BaO-ended cubic perovskite-type BaZrO₃(001)/Cd(0001) interface; ML-r2SCAN+rVV10 (remark: this method failed a lab check); separation work 0.6 J/m^2